A fitted model's guesses for materials that may not exist.

Formula	Theory	Remark	ΔEv (first layer relative to the second layer) [eV]
K0.5Na0.5Ta0.5Nb0.5O3/CaTiO3, coherently strained to (001)-oriented La0.5Bi0.5InO3	an ML model of a dielectric-dependent hybrid+SOC	this method failed a lab check	0.01
β-Al1.25Ga0.75O3/β-Al1.5Ga0.5O3 on β-Al0.5Ga1.5O3(010)	an ML model of a dielectric-dependent hybrid+SOC	this method failed a lab check	0.07
β-Al1.5Ga0.5O3/β-Al0.75Ga1.25O3 on β-Ga2O3(001)	an ML model of a dielectric-dependent hybrid+SOC	this method failed a lab check	-0.22
NaTaxNb1−xO3 (x = 0.25)/YxBi1−xScO3 (x = 0.5), coherently strained to (001)-oriented LaScO3	an ML model of a dielectric-dependent hybrid+SOC	this method failed a lab check	-0.54
LaInxY1−xO3 (x = 0.5)/KNbO3, coherently strained to (001)-oriented SrHfO3	an ML model of a dielectric-dependent hybrid+SOC	this method failed a lab check	-0.35
β-Al1.5In0.25Ga0.25O3/β-(AlxGa1−x)2O3 (x = 0.625), coherently strained to (001)-oriented β-Al0.25Ga1.75O3	an ML model of a dielectric-dependent hybrid+SOC	this method failed a lab check	-0.07
BaxPb1−xTiO3 (x = 0.5)/YGaO3, coherently strained to (001)-oriented Ba0.5Sr0.5ZrO3	an ML model of a dielectric-dependent hybrid+SOC	this method failed a lab check	0.75
LaScO3/Ba0.5Pb0.5Hf0.75Ti0.25O3, coherently strained to (001)-oriented Ba0.5Pb0.5Zr0.5Sn0.5O3	an ML model of a dielectric-dependent hybrid+SOC	this method failed a lab check	-0.44
PbSnO3/SrZr0.25Sn0.75O3 on PbZr0.75Sn0.25O3(001)	an ML model of a dielectric-dependent hybrid+SOC	this method failed a lab check	1.06
KxAg1−xSbO3 (x = 0.5)/KTaO3, coherently strained to (001)-oriented NaNbO3	an ML model of a dielectric-dependent hybrid+SOC	this method failed a lab check	0.75
β-AlGaO3/β-(AlxGa1−x)2O3 (x = 0.375), coherently strained to (−201)-oriented β-Al0.75Sc0.25GaO3	an ML model of a dielectric-dependent hybrid+SOC	this method failed a lab check	-0.07
KTa0.25Nb0.75O3/K0.5Ag0.5NbO3 on LaScO3(001)	an ML model of a dielectric-dependent hybrid+SOC	this method failed a lab check	-0.20
β-(AlxIn1−x)2O3 (x = 0.75)/β-(InxGa1−x)2O3 (x = 0.125), coherently strained to (010)-oriented β-Al1.5In0.5O3	an ML model of a dielectric-dependent hybrid+SOC	this method failed a lab check	-0.22
YxBi1−xScO3 (x = 0.5)/BaxPb1−xTiO3 (x = 0.5), coherently strained to (001)-oriented BaSn0.5Ge0.5O3	an ML model of a dielectric-dependent hybrid+SOC	this method failed a lab check	0.15
PbZrO3/PbZrxTi1−xO3 (x = 0.5), coherently strained to (001)-oriented SrZr0.5Hf0.5O3	an ML model of a dielectric-dependent hybrid+SOC	this method failed a lab check	-0.02
LaGaO3/LaGaxSc1−xO3 (x = 0.5), coherently strained to (001)-oriented SrTiO3	an ML model of a dielectric-dependent hybrid+SOC	this method failed a lab check	-0.03
BaHfxTi1−xO3 (x = 0.5)/KxNa1−xSbO3 (x = 0.5), coherently strained to (001)-oriented Ba0.5Pb0.5Hf0.5Ti0.5O3	an ML model of a dielectric-dependent hybrid+SOC	this method failed a lab check	0.27
AgNbO3/SrxPb1−xSnO3 (x = 0.5), coherently strained to (001)-oriented NdScO3	an ML model of a dielectric-dependent hybrid+SOC	this method failed a lab check	0.25
β-(AlxGa1−x)2O3 (x = 0.625)/β-Al0.25In0.25Ga1.5O3, coherently strained to (010)-oriented β-AlIn0.25Ga0.75O3	an ML model of a dielectric-dependent hybrid+SOC	this method failed a lab check	-0.09
β-(AlxGa1−x)2O3 (x = 0.375)/β-Al1.25In0.5Ga0.25O3, coherently strained to (−201)-oriented β-Ga2O3	an ML model of a dielectric-dependent hybrid+SOC	this method failed a lab check	-0.22
β-Al1.5Ga0.5O3/β-In0.25Ga1.75O3 on β-Ga2O3(001)	an ML model of a dielectric-dependent hybrid+SOC	this method failed a lab check	-0.28
PbSnO3/PbTiO3, coherently strained to (001)-oriented SrTiO3	an ML model of a dielectric-dependent hybrid+SOC	this method failed a lab check	-0.54
NaTaO3/KNbO3, coherently strained to (001)-oriented BaSn0.25Ti0.75O3	an ML model of a dielectric-dependent hybrid+SOC	this method failed a lab check	-0.20
CaSnO3/SrHfxTi1−xO3 (x = 0.75), coherently strained to (001)-oriented BaZr0.5Sn0.5O3	an ML model of a dielectric-dependent hybrid+SOC	this method failed a lab check	-0.40